Machine-learning estimates, not calculations

ML-predicted HSE06 hybrid DFT gives a complex of lanthanum replacing hafnium and tellurium replacing oxygen in monoclinic HfO2 a binding energy of the complex for neutral defects (positive = bound) of 2 eV.
surrogate HSE06 hybrid DFT gives a complex of antimony replacing indium and a vacant indium site in bixbyite In2O3 in Ia-3 a binding energy of the complex for E_F = E_v + E_g/2 (positive = bound) of 0.77 eV.